Neural-network predictions for materials that may not exist (not first-principles results)

At the ML-DFT-r2SCAN level, the interface between Sc3Ni and ZrO2 (remark: a learned potential made the glass; this method failed a lab check) shows an effective work function (EWF) of 3.59 eV.
According to ML-DFT-r2SCAN, the interface between Pb and SiO2 (remark: a learned potential made the glass; this method failed a lab check) has an effective work function (EWF) of 3.89 eV.
At the ML-DFT-r2SCAN level, the interface between PtMg and ZrO2 (remark: a learned potential made the glass; this method failed a lab check) shows an effective work function (EWF) of 3.84 eV.
According to ML-DFT-r2SCAN, the interface between FeMo and HfSiO4 (remark: a learned potential made the glass; this method failed a lab check) has an effective work function (EWF) of 4.22 eV.
According to ML-DFT-r2SCAN, crystalline Hf3WC4 on amorphous HfO2 (remark: a learned potential made the glass; this method failed a lab check) has an effective work function (EWF) of 3.96 eV.
According to ML-DFT-r2SCAN, the interface between largely disordered Hf3Cr and Al2O3 (remark: a learned potential made the glass; this method failed a lab check) has an effective work function (EWF) of 3.57 eV.
At the ML-DFT-r2SCAN level, La3Tc on amorphous ZrO2 (remark: a learned potential made the glass; this method failed a lab check) shows an effective work function (EWF) of 3.56 eV.
According to ML-DFT-r2SCAN, crystalline HfTiN2 on amorphous HfSiO4 (remark: a learned potential made the glass; this method failed a lab check) has an effective work function (EWF) of 3.80 eV.
According to ML-DFT-r2SCAN, the interface between Mg3Y and HfSiO4 (remark: a learned potential made the glass; this method failed a lab check) has an effective work function (EWF) of 3.64 eV.
According to ML-DFT-r2SCAN, the interface between Sr3Tl and ZrO2 (remark: a learned potential made the glass; this method failed a lab check) has an effective work function (EWF) of 3.52 eV.
According to ML-DFT-r2SCAN, the interface between Sb3Ir and ZrO2 (remark: a learned potential made the glass; this method failed a lab check) has an effective work function (EWF) of 4.69 eV.
According to ML-DFT-r2SCAN, the interface between Cd and HfSiO4 (remark: a learned potential made the glass; this method failed a lab check) has an effective work function (EWF) of 4.02 eV.
According to ML-DFT-r2SCAN, the interface between Pb3Mo and HfO2 (remark: a learned potential made the glass; this method failed a lab check) has an effective work function (EWF) of 4.10 eV.
According to ML-DFT-r2SCAN, the interface between crystalline Al and ZrO2, interfacial oxygen 4.5 nm⁻² (remark: a learned potential made the glass; this method failed a lab check) has an effective work function (EWF) of 3.53 eV.
According to ML-DFT-r2SCAN, the interface between crystalline YZrN2 and HfO2, interfacial oxygen 7 nm⁻² (remark: a learned potential made the glass; this method failed a lab check) has an effective work function (EWF) of 3.65 eV.
According to ML-DFT-r2SCAN, La3Ta on amorphous ZrO2 with 7 O/nm² between them (remark: a learned potential made the glass; this method failed a lab check) has an effective work function (EWF) of 3.51 eV.